# Values estimated by a neural network for real and hypothetical materials (not simulated directly)

ML-HSE06 run on rhombohedral GeV₂O₇ (R3̄c, no. 167), point defect Vac_Ge (remark: further charges may be stable) finished: transition level ε(1+/0) measured from the VBM = 1.5 eV
ML-HSE06 run on orthorhombic La₂YSbO₇ (Imma, no. 74), point defect Cl_O (remark: further charges may be stable) finished: transition level ε(1+/0) measured from the VBM = 3.8 eV
ML-r2SCAN+rVV10 with HSE06 band edges run on tetragonal C₄H₆AgN₃ (I4̄2d, no. 122), point defect V_H (remark: further charges may be stable) finished: transition level ε(1+/0) measured from the VBM = 0.2 eV
ML-r2SCAN with HSE06 band edges run on CaMg(AsO4)F (C2/c), N on O's site (remark: further charges may be stable) finished: transition level ε(1+/0) measured from the VBM = 1.7 eV
ML-r2SCAN with HSE06 band edges run on orthorhombic ScF₃ (Cmcm, no. 63), point defect Scᵢ (remark: further charges may be stable) finished: transition level ε(1+/0) measured from the VBM = 7.7 eV
ML-r2SCAN+rVV10 with HSE06 band edges run on orthorhombic K₃NbTe₄ (Pnma, no. 62), point defect W_Nb (remark: further charges may be stable) finished: transition level ε(1+/0) measured from the VBM = 1.1 eV
ML-HSE06 run on monoclinic Mg₂ZnTe₃ (Cc, no. 9), point defect Al_Mg (remark: further charges may be stable) finished: transition level ε(1+/0) measured from the VBM = 2.7 eV
ML-r2SCAN+rVV10 with HSE06 band edges run on monoclinic MgZn₂Se₃ (Cc, no. 9), point defect Zn_Se (remark: further charges may be stable) finished: transition level ε(1+/0) measured from the VBM = 1.7 eV
ML-HSE06 run on triclinic La₃Mo₄O₁₆F (P1̄, no. 2), point defect Hᵢ (remark: further charges may be stable) finished: transition level ε(1+/0) measured from the VBM = 3.9 eV
ML-HSE06 run on CaTiSiO5 (C2/c), N on Si's site (remark: further charges may be stable) finished: transition level ε(1+/0) measured from the VBM = 3.0 eV
ML-DD-RSH-CAM run on hexagonal RbMgP₃O₉ (P6̄c2, no. 188), point defect Rbᵢ (remark: further charges may be stable) finished: transition level ε(1+/0) measured from the VBM = 8.4 eV
ML-HSE06 run on monoclinic LaGd₃S₆ (P2₁/m, no. 11), point defect Nb_Gd (remark: further charges may be stable) finished: transition level ε(1+/0) measured from the VBM = 1.3 eV
ML-r2SCAN+rVV10 with HSE06 band edges run on CoAl2Se4 (Fd-3m), interstitial H (remark: further charges may be stable) finished: transition level ε(1+/0) measured from the VBM = 1.1 eV
ML-DD-RSH-CAM run on cubic Si₃P₄ (P4̄3m, no. 215), point defect S_P (remark: further charges may be stable) finished: transition level ε(1+/0) measured from the VBM = 0.9 eV
ML-r2SCAN with HSE06 band edges run on rhombohedral Lu₃ScO₆ (R3̄, no. 148), point defect F_O (remark: further charges may be stable) finished: transition level ε(1+/0) measured from the VBM = 5.2 eV
ML-HSE06 run on tetragonal InYP₂ (I4̄2d, no. 122), point defect P_In (remark: further charges may be stable) finished: transition level ε(1+/0) measured from the VBM = 1.0 eV
ML-HSE06 run on triclinic RuMo₂Se₄ (P1̄, no. 2), point defect F_Se (remark: further charges may be stable) finished: transition level ε(1+/0) measured from the VBM = 0.7 eV
ML-HSE06 run on orthorhombic RbHfSbSe₄ (P2₁2₁2₁, no. 19), point defect Ca_Rb (remark: further charges may be stable) finished: transition level ε(1+/0) measured from the VBM = 1.8 eV
ML-HSE06 run on trirutile ZnTa₂O₆, point defect W_Ta (remark: further charges may be stable) finished: transition level ε(1+/0) measured from the VBM = 3.2 eV
ML-r2SCAN with HSE06 band edges run on hexagonal LiMg₂FeH₇ (P6₃/mmc, no. 194), point defect Mg_Li (remark: further charges may be stable) finished: transition level ε(1+/0) measured from the VBM = 4.0 eV
ML-r2SCAN+rVV10 with HSE06 band edges run on RbOH·3H2O (P21/c), interstitial Rb (remark: further charges may be stable) finished: transition level ε(1+/0) measured from the VBM = 6.5 eV
ML-r2SCAN with HSE06 band edges run on rhombohedral Sc(IO₃)₃ (R3̄, no. 148), point defect Te_I (remark: further charges may be stable) finished: transition level ε(1+/0) measured from the VBM = 1.3 eV
ML-HSE06 run on monoclinic Ti₄TaNbO₁₃ (P2/m, no. 10), point defect N_O (remark: further charges may be stable) finished: transition level ε(1+/0) measured from the VBM = 0.8 eV
ML-r2SCAN+rVV10 with HSE06 band edges run on orthorhombic MnS (Cmcm, no. 63), point defect V_S (remark: further charges may be stable) finished: transition level ε(1+/0) measured from the VBM = 1.2 eV
ML-HSE06 run on orthorhombic BaSc₂Te₄ (Pnma, no. 62), point defect Zr_Sc (remark: further charges may be stable) finished: transition level ε(1+/0) measured from the VBM = 0.9 eV
ML-r2SCAN with HSE06 band edges run on monoclinic Mg₂ZnS₃ (Cc, no. 9), point defect Sr_Zn (remark: further charges may be stable) finished: transition level ε(1+/0) measured from the VBM = 0.4 eV
ML-DD-RSH-CAM run on tetragonal Li₂MgSiO₄ (I4̄2m, no. 121), point defect V_Li (remark: further charges may be stable) finished: transition level ε(1+/0) measured from the VBM = 1.5 eV
ML-r2SCAN with HSE06 band edges run on hexagonal Al₅C₃N (P6₃/mmc, no. 194), point defect V_N (remark: further charges may be stable) finished: transition level ε(1+/0) measured from the VBM = 2.4 eV
ML-r2SCAN with HSE06 band edges run on BaZnPF (P4/nmm), F vacancy (remark: further charges may be stable) finished: transition level ε(1+/0) measured from the VBM = 1.3 eV
ML-r2SCAN with HSE06 band edges run on cubic ordered Ge₀.₈₇₅Si₀.₁₂₅F₄ (I4̄3m, no. 217), point defect Geᵢ (remark: further charges may be stable) finished: transition level ε(1+/0) measured from the VBM = 5.3 eV
ML-DD-RSH-CAM run on monoclinic GaAl₂N₃ (Cc, no. 9), point defect Si_Al (remark: further charges may be stable) finished: transition level ε(1+/0) measured from the VBM = 5.2 eV
ML-r2SCAN with HSE06 band edges run on tetragonal Ca₂BeGe₂O₇ (P4̄2₁m, no. 113), point defect V_Be (remark: further charges may be stable) finished: transition level ε(1+/0) measured from the VBM = 1.4 eV